Q: What does ML-r²SCAN+rVV10 give for Y6Sn2SbTe3 in C2/m?
A: The imaginary part of the dielectric constant due to interband transitions at 1.25 eV is 11.

Q: What does ML-r2SCAN meta-GGA give for NaBaLaWO6 in Pnnn?
A: The polaronic binding energy of a conduction electron is 266 meV.

Q: What does ML-r2SCAN meta-GGA give for SrPtF4 in C2/c?
A: The transverse sound velocity is 1.9 km/s.

Task: estimate the ML-r²SCAN+U shifted to the HSE06 gap result for BiCuCr2O8 in Cc.
Answer: birefringence in the long-wavelength limit 0.5